Rough figures, taken from calculations and perturbed at random

With approximate HSE, we obtain for the Ca_Hf-Ta_Hf associate in monoclinic hafnium(IV) oxide [P2_1/c] a transition level above valence band (-2/-3) of 5.16 eV.